Neural-network predictions for possibly hypothetical materials

BeSe [P6_3mc], V_Be migration, ion charge: 2, path: the easiest by ML-r2SCAN on a learned potential's paths => diffusion energy barrier 1.50 eV